# Machine-learning estimates for possibly hypothetical materials (not calculations)

ML-r2SCAN+U gives Fe3CrO6 (No. 7) (at 300 K) a thermal diffusivity of the lattice of 3.17 mm²/s.
ML-r²SCAN predicts that Cu2PbO4 (No. 14) has a maximum magnetic moment on an individual atom of 0.58 μB.
ML-r²SCAN gives Pu3Au2Sn3 (No. 63) a reflectivity for light of wavelength 650 nm of 51.7 %.
ML-r²SCAN predicts that LaCrO4(OH) (No. 14) has an estimated derivative of the band gap with respect to ln V of 1.08 eV.